Estimates from a network trained on simulations for possibly hypothetical materials (not simulated directly):

[ML-r²SCAN] Pd2RuSi4 (C2/m, monoclinic): E-modulus = 200 GPa
[ML-r²SCAN] Mg6Zn2Ga7Ge7Pb2 (Ima2): reflectance at 633 nm = 64 %